- GaTi on amorphous HfSiO4: ML-DFT (r2SCAN) (remark: a learned potential made the glass; this method failed a lab check) eWF 4.17 eV